A fitted model's guesses for materials that may not exist:

Formula, Functional, Remark, Ideal work of separation [J m-2]
ThS2(100)/CuInSe2(110), ML-r2SCAN+rVV10, this method failed a lab check, 0.6
CrB(010)/BaSb2O6(11-20), ML-r2SCAN+rVV10, this method failed a lab check, 3.0
"Im-3m K(110) on P4/nmm LaOF(101), fit 2", ML-r2SCAN+rVV10, this method failed a lab check, 0.3
FeNi3(100)/SrS(100), ML-r2SCAN+rVV10, this method failed a lab check, 1.3